Surrogate-model predictions for real and hypothetical materials (not simulated directly)

According to ML-r2SCAN, Ir2CoSe2 (Ibam) has a bare plasma frequency ω_pl of 2.36 eV.

According to ML-r2SCAN, Zr2FeIr5 (Amm2) has a bare plasma frequency ω_pl of 3.25 eV.

According to ML-r2SCAN, Au2Ag3Ga2La7 (I-4m2) has a bare plasma frequency ω_pl of 2.07 eV.

According to ML-r2SCAN, NiTm6O2N3 (C2/m) has a bare plasma frequency ω_pl of 3.05 eV.

At the ML-r2SCAN level, Ca2Co2SnC (Immm) shows a bare plasma frequency ω_pl of 2.51 eV.

At the ML-r2SCAN level, Mn2Dy3Si3 (Cmcm) shows a bare plasma frequency ω_pl of 1.48 eV.

According to ML-r2SCAN, AuTiZr2N (P4/mmm) has a bare plasma frequency ω_pl of 3.08 eV.

According to ML-r2SCAN, ordered Na2Ag2Te0.5S2.5 (F-43m) has a bare plasma frequency ω_pl of 2.14 eV.

According to ML-r2SCAN+rVV10, BiPtTe (P3m1) has a bare plasma frequency ω_pl of 6.04 eV.

At the ML-r2SCAN level, Ag5Ni5GaInMg4B4 (R3m) shows a bare plasma frequency ω_pl of 4.48 eV.

At the ML-r2SCAN, from the Fermi surface level, Np2SbTe (R-3m) shows a mean free-carrier plasma frequency ω_pl of 2.30 eV.

According to ML-r2SCAN, V4PtZn5 (P4/mmm) has a bare plasma frequency ω_pl of 3.42 eV.

At the ML-r2SCAN level, RhAu4Ga2 (Cc) shows a bare plasma frequency ω_pl of 4.17 eV.

According to ML-r2SCAN, Bi20CuCr4BeSe11 (P63mc) has a bare plasma frequency ω_pl of 1.25 eV.

At the ML-r2SCAN level, Ga8V3Nb (Cmmm) shows a bare plasma frequency ω_pl of 2.49 eV.

At the ML-r2SCAN level, SnPt5Ca2 (P2/c) shows a bare plasma frequency ω_pl of 2.98 eV.

According to ML-r2SCAN, FeCo8Ni12Ir3 (Immm) has a bare plasma frequency ω_pl of 4.53 eV.

At the ML-r2SCAN level, Pd7MnAs2 (I4/mmm) shows a bare plasma frequency ω_pl of 4.20 eV.

At the ML-r2SCAN level, Rh9Ag4CrMg15 (P-6m2) shows a bare plasma frequency ω_pl of 3.46 eV.

According to ML-r2SCAN, Cu2BaGe (Pmmn) has a bare plasma frequency ω_pl of 3.05 eV.

At the ML-r2SCAN level, In6Pt5Sc7Sb3 (P-6) shows a bare plasma frequency ω_pl of 2.00 eV.

According to ML-r2SCAN+rVV10, Y3Sb2P (Fddd) has a bare plasma frequency ω_pl of 1.84 eV.

According to ML-r2SCAN, CuRh4Sc3 (R-3m) has a bare plasma frequency ω_pl of 4.26 eV.

At the ML-r2SCAN level, Sc2Nb4Al3C3 (C2/c) shows a bare plasma frequency ω_pl of 2.47 eV.

At the ML-r2SCAN level, Hf2MnGa2Au (P1) shows a bare plasma frequency ω_pl of 2.00 eV.

According to ML-r2SCAN, Cu2PrGe2 (I4/mmm) has a bare plasma frequency ω_pl of 5.01 eV.

According to ML-r2SCAN, Zn10Ca2Ba2GeSb (P321) has a bare plasma frequency ω_pl of 3.09 eV.

At the ML-r2SCAN level, AuErP (Pnma) shows a bare plasma frequency ω_pl of 3.15 eV.

At the ML-r2SCAN level, Au3PtCa3 (C2/m) shows a bare plasma frequency ω_pl of 3.49 eV.

At the ML-r2SCAN level, Ag3NiCa3 (C2/m) shows a bare plasma frequency ω_pl of 3.50 eV.

According to ML-r2SCAN, ScCrIr4Ga2 (I4/mcm) has a bare plasma frequency ω_pl of 2.31 eV.

According to ML-r2SCAN, CuCdP (F-43m) has a bare plasma frequency ω_pl of 3.46 eV.